The numbers that follow are not calculations or measurements: all are machine-learned estimates of what the specified method would give. Some random noise has been added.

For one Pd atom adsorbed on the sheet adjacent to a vacancy left by a missing Mo atom in 1L-MoTe₂, the surrogate HSE06 neutral-state binding energy is 3.04 eV.
Checked the surrogate HSE06 complex binding energy (neutral pair from neutral constituents, energy released on pairing) for Au on Hf's site next to N on O's site in HfZrO4 (Pc, an ordered alloy) and got about 1.15 eV.
System: an interface between V₃Ge and Si(111) containing the Ga-on-Si substitution (remark: an idealized interface); functional: surrogate r2SCAN; dopant segregation energy (positive if the dopant prefers the semiconductor interior to every interface site): -1.30 eV.
The value we adopt for the surrogate r²SCAN+rVV10 relaxed interfacial work of separation of Ag(111) in contact with rock salt-structured TiN(110) across an interface containing an amount of H equivalent to 0.85 ML (remark: this method has passed no lab check, and failed one on pairs that react) is 1.2 J m-2.
For P on Si's site next to Sb on Ge's site in zinc-blende SiGe (F-43m, an ordered alloy), surrogate HSE06 gives the binding energy (positive if they attract) (between neutral defects) as 0.34 eV.
The surrogate HSE06 result for the binding energy of the complex (isolated defects minus complex) for neutral pair from neutral constituents of a pair made of an interstitial zirconium atom and a vacant titanium site in rutile TiO2 (P42/mnm) is 9.1 eV.
Question: For an Au_La-Te_O pair in hexagonal lanthanum sesquioxide, what is the binding energy (positive if they attract) (between neutral defects) in surrogate HSE06? Answer: 2.3 eV.
With surrogate HSE06, the total cluster binding energy for the GaZnV cluster in diamond-cubic Ge (remark: all defects neutral) is 1.7 eV.
Note that the surrogate HSE06 Eb for neutral pair from neutral constituents (positive = bound) for the P_Si–Feᵢ center in silicon is 0.9 eV.
When the Pt(001)/TiO₂(100) (rutile type) interface with 7.4e14 atoms/cm² of O (remark: not checked against measurements) is treated with surrogate r2SCAN, the relaxed separation energy per unit area is about 0.08 J m-2.
When W(110)/TaN(101̄0) (tungsten carbide type) with 10.7 Cr atoms per square nanometre between film and substrate (remark: this method has passed no lab check, and failed one on pairs that react) is treated with surrogate r²SCAN+rVV10, the relaxed separation energy per unit area is 4.2 J m-2.
For reference, the surrogate r2SCAN relaxed adhesion energy (work per area to split the interface, minimized over which surface keeps the impurity) for Au(001) on O-terminated delafossite-structured PtCoO₂(0001) with 3.7 F atoms per square nanometre trapped beneath the film (remark: not checked against measurements) is 0.5 J m-2.
Applied to a single Zn interstitial at the interface of SiGe(110) with an overlayer of Mo (remark: an idealized interface), surrogate r2SCAN gives the segregation energy (best interface site versus semiconductor bulk, negative values favour pile-up) as -2.31 eV.
The surrogate r2SCAN segregation energy (negative when the best interface site is more stable than a site inside the semiconductor) for a single Ag interstitial located at the Ge(100)/TiPt₃ boundary (remark: an idealized interface) is -1.4 eV.
Our surrogate r2SCAN estimate of the relaxed work of separation (cost per unit area of detaching the film, with the impurity on the more favourable face) for Pt(111) on antifluorite-structured Li₂O(111) with Cl at an areal density of 7.9 nm^-2 between them (remark: not checked against measurements) is about 0.55 J m-2.
System: a single B interstitial at the interface between HfGe and Si(110) (remark: an idealized interface); functional: surrogate r2SCAN; dopant segregation energy (positive if the dopant prefers the semiconductor interior to every interface site): -3.54 eV.
The predicted dopant segregation energy (positive if the dopant prefers the semiconductor interior to every interface site) for a substitutional Al atom where Sc meets Ge(100) (remark: an idealized interface), using surrogate r2SCAN, is -0.66 eV.
Modelling CuAu(101) on TiSi₂(111) (C54 type) with an amount of Mg equivalent to 0.20 ML where the two meet (remark: not checked against measurements) with surrogate r2SCAN, one finds that the work of separation (relaxed, with the impurity staying on whichever surface gives the lower energy) is 1.8 J m-2.
